Calculated results with some random noise added

According to approximate r2SCAN, interstitial N in charge state +3 in TiO2 (space group I41/amd) (anatase) has a migration energy (in all three dimensions) of 1.56 eV. At the approximate HSE06 level, an extra, interstitial H atom beside S at a C site in 4H-SiC (space group P63mc) (remark: S_C–H_i(+3) is lower with its parts further apart) shows a binding energy for S_C(+2) + H_i(+1) → S_C–H_i(+3) of -0.78 eV. According to approximate HSE06, the H interstitial in the first coordination shell of Fe at a site normally held by Ga in monoclinic Ga2O3 has a CBM-referenced depth of ε(+1/0) of 0.94 eV. At the approximate HSE06 level, a Ca vacancy beside a Na atom occupying a Ca site in CaF2 (space group Fm-3m) (remark: Na_Ca–v_Ca(-3) may not be converged) shows a fixed-charge binding energy for Na_Ca(-1) + v_Ca(-2) → Na_Ca–v_Ca(-3) of -1.33 eV. At the approximate HSE06 level, F on O's site next to a vacancy of Al in α-Al2O3 (remark: F_O–v_Al(+3) can rearrange into a lower defect; the host may rearrange around F_O–v_Al(+3); the host may rearrange around F_O–v_Al(+2)) shows a transition level above valence band (+3/+2) of 0.59 eV. At the approximate HSE06 level, a nearest-neighbor pair of a Si_i interstitial and Sb in place of one Si atom in silicon shows a position of the +3/+2 level above the VBM of 0.48 eV. According to approximate HSE06, a vacancy on the Si sublattice with substitutional S on the O site as its nearest neighbour in α-quartz SiO2 (remark: S_O–v_Si(-4) may not be converged; v_Si(-4) may not be converged) has a fixed-charge binding energy (q = -4) of 1.12 eV. According to approximate HSE06, B substituting for Ga as a nearest neighbour of one Ga atom in an interstitial position in wurtzite GaN (space group P63mc) (remark: the host may rearrange around B_Ga–Ga_i(-1)) has a 0/-1 ionization level above the VBM of 3.37 eV. At the approximate HSE06 level, the Nb_Hf-Zr_Hf pair in monoclinic HfO2 shows a fixed-charge binding energy (q = -1) of -0.44 eV. At the approximate HSE06 level, a complex of Ge at a Zr site and substitutional Sc on the Zr sublattice in monoclinic ZrO2 (space group P21/c) (remark: the host may rearrange around Ge_Zr–Sc_Zr(+1)) shows a charge transition level (+1/0) below the conduction band minimum of 5.06 eV. At the approximate HSE06 level, tungsten at a hafnium site next to an oxygen vacancy in Hf0.5Zr0.5O2 in hafnia's polar orthorhombic form, with Hf and Zr in alternate (001) planes (remark: some electrons of W_Hf–v_O(-4) may be the host's own; some electrons of W_Hf(-6) may be the host's own; W_Hf(-6) may not be converged; the host may rearrange around W_Hf(-6)) shows a pair binding energy for a Fermi level at the conduction band's bottom of 0.75 eV. At the approximate HSE06 level, a complex of Be at a B site and a V_B vacancy in zinc-blende BAs shows a charge-conserving binding energy for Be_B(-1) + v_B(0) → Be_B–v_B(-1) of 0.39 eV.